Surrogate-model predictions

LaRh2(111) [Fd-3m]/ZrMo2(111) [Fd-3m] junction | surrogate r2SCAN+rVV10 | work of separation W_sep: 4.7 J m-2
I41/amd YSi2(103) on Cmc21 Ca3Ti2O7(100) | surrogate r2SCAN+rVV10 (remark: this method failed a lab check: work of separation) | work of separation W_sep: 0.87 J m-2
R-3m Bi(0001) on P21/c Co2Al9(101) | surrogate r2SCAN+rVV10 | work of separation W_sep: 1.19 J m-2
Cu2SnTe3(010) [Imm2]/Cr3C2(101) [Pnma] junction | surrogate r2SCAN+rVV10 | work of separation W_sep: 1.94 J m-2
TiSi2(010) [Cmcm]/Cs2ZrCl6(110) [Fm-3m] junction | surrogate r2SCAN+rVV10 (remark: this method failed a lab check: work of separation) | work of separation W_sep: 0.48 J m-2
Cr3C2(101) [Pnma]/Na(100) [Im-3m] junction | surrogate r2SCAN+rVV10 | work of separation W_sep: 1.22 J m-2
Ti(10-10) [P63/mmc]/CuAl2(211) [I4/mcm] junction | surrogate r2SCAN+rVV10 | work of separation W_sep: 3.73 J m-2
SnO2(100) [P42/mnm]/ZrOS(110) [P213] junction | surrogate r2SCAN+rVV10 | work of separation W_sep: 0.95 J m-2